Estimates, from a fitted model

Table 1. Selected properties of Eu0.25Sm0.75F3 (space group Pnma, no. 62). ML-estimated Poisson's ratio ν: 0.32